Estimated by a model fitted to DFT

P-3m1 Pd3P2S8(0001) on Fm-3m RbBr(100) / ML-predicted r²SCAN+rVV10 / ideal work of separation: 0.12 J/m2
Co₂MnSi(110) on a CaS(100) substrate / ML-predicted r²SCAN+rVV10 (remark: this method failed a lab check: work of separation) / ideal work of separation: 0.83 J/m2
Pd₁₆S₇(110) on a V₂GaC(101̄0) substrate / ML-predicted r²SCAN+rVV10 / ideal work of separation: 2.33 J/m2
Im-3m Mo(110) on P42/mnm CrO2(101) / ML-predicted r²SCAN+rVV10 / ideal work of separation: 3.68 J/m2
FeAl₆(001) on a ZnV₂O₆(201) substrate / ML-predicted r²SCAN+rVV10 (remark: this method failed a lab check: work of separation) / ideal work of separation: 2.66 J/m2
TiN(100) on a NaYS₂(0001) substrate / ML-predicted r²SCAN+rVV10 (remark: this method failed a lab check: work of separation) / ideal work of separation: 0.32 J/m2
Au(100) on a CaH₂(001) substrate / ML-predicted r²SCAN+rVV10 (remark: this method failed a lab check: work of separation) / ideal work of separation: 1.24 J/m2
Sn(110) on a Zr₃AlN(001) substrate / ML-predicted r²SCAN+rVV10 / ideal work of separation: 2.24 J/m2
Im-3m Ta(100) on C2/m Hf2Te(001) / ML-predicted r²SCAN+rVV10 / ideal work of separation: 2.19 J/m2
TaB(111) on a BaAu₂P₄(111) substrate / ML-predicted r²SCAN+rVV10 (remark: this method failed a lab check: work of separation) / ideal work of separation: 2.12 J/m2
P6322 Ni3N(10-11) on P63/mmc Hf(10-10) / ML-predicted r²SCAN+rVV10 / ideal work of separation: 5.16 J/m2
P63/mmc Ti3AlC2(0001) on R-3m B6P(0001) / ML-predicted r²SCAN+rVV10 (remark: this method failed a lab check: work of separation) / ideal work of separation: 5.77 J/m2
CaSO₄(010) on a Na₂Se(110) substrate / ML-predicted r²SCAN+rVV10 / ideal work of separation: 0.39 J/m2
Ca(110) on a TmNiSb(110) substrate / ML-predicted r²SCAN+rVV10 (remark: this method failed a lab check: work of separation) / ideal work of separation: 1.72 J/m2
P63/mmc Ti2AlN(0001) on R-3m B6As(10-11) / ML-predicted r²SCAN+rVV10 (remark: this method failed a lab check: work of separation) / ideal work of separation: 4.3 J/m2
TaN(112̄0) [P6̄m2] on a NdSe(100) substrate / ML-predicted r²SCAN+rVV10 / ideal work of separation: 2.25 J/m2